ML estimates for possibly hypothetical materials (not calculations):

CrRuGa<sub>2</sub> in P4/mmm | ML-r2SCAN meta-GGA | compression modulus: 159 GPa
Sr<sub>2</sub>PdSiO<sub>6</sub> in P2<sub>1</sub>/c | ML-r2SCAN meta-GGA | compression modulus: 159 GPa
Hg<sub>2</sub>CdTiSe<sub>2</sub> in Cmc2<sub>1</sub> | ML-r²SCAN+rVV10 | compression modulus: 33.5 GPa
Au3Ga in Pna21 | ML-r2SCAN meta-GGA | compression modulus: 122 GPa